# Properties predicted by machine learning for materials that may not exist

La4 Ni1 Pt2 (C2/m, #12) | ML-r²SCAN | percentage of solar radiation absorbed by an opaque slab 42.8 %